At the ML-r2SCAN level, K11V24N36 (P-31m, #162) shows a bulk modulus B_0 of 137 GPa. According to ML-r2SCAN, NbIr (Pmma) has a bulk modulus B_0 of 274 GPa. According to ML-r²SCAN+rVV10, La3TaO7 (C222_1, #20) has a bulk modulus B_0 of 141 GPa. At the ML-r²SCAN+rVV10 level, NaBa3TaS6 (R-3c) shows a bulk modulus B_0 of 50.1 GPa. According to ML-r2SCAN, In7Ga6SbP14 (R3, #146) has a bulk modulus B_0 of 71 GPa. According to ML-r2SCAN, ScZn2CuNi2P4 (P-4) has a bulk modulus B_0 of 122 GPa. At the ML-r2SCAN level, Sc2Nb10Ga4C7Br (P1, #1) shows a bulk modulus B_0 of 166 GPa. According to ML-r²SCAN+U, Cu7GaSn6O14 (R-3, #148) has a bulk modulus B_0 of 59 GPa.